Estimated by a model fitted to DFT

* zinc-blende gallium arsenide, interstitial beryllium diffusion, net charge 0: surrogate r2SCAN migration barrier 0.89 eV
* wurtzite gallium nitride, vacancy-mediated manganese diffusion on the gallium sublattice, net charge -4: estimated r2SCAN migration barrier 2.12 eV
* β-gallium oxide, vacancy-mediated tungsten diffusion on the gallium sublattice, doubly negative: surrogate r2SCAN migration barrier 2.89 eV
* wurtzite zinc oxide, vacancy-mediated phosphorus diffusion on the oxygen sublattice, singly positive: ML-predicted HSE06 migration barrier 1.86 eV
* BN (F-43m), Ba migration by the interstitial mechanism, zinc-blende, charge +2: ML-predicted HSE06 migration barrier 2.33 eV
* zinc-blende ZnS, vacancy-mediated tellurium diffusion on the sulfur sublattice, net charge 0: surrogate r2SCAN migration barrier 2.78 eV
* zinc-blende aluminum arsenide, interstitial lanthanum diffusion, triply positive: surrogate r2SCAN migration barrier 1.56 eV
* 4H-silicon carbide, interstitial zirconium diffusion, doubly positive: estimated r2SCAN migration barrier 2.33 eV
* garnet YAG, vacancy-mediated carbon diffusion on the oxygen sublattice, net charge 0: estimated r2SCAN migration barrier 1.84 eV
* YF3 (Pnma), Hf migration by the interstitial mechanism, orthorhombic, charge +2: ML-estimated r2SCAN migration barrier 1.77 eV
* diamond-cubic germanium, interstitial bromine diffusion, singly negative: surrogate r2SCAN migration barrier 1.09 eV
* zinc-blende cadmium telluride, vacancy-mediated carbon diffusion on the tellurium sublattice, doubly negative: ML-estimated r2SCAN migration barrier 1.91 eV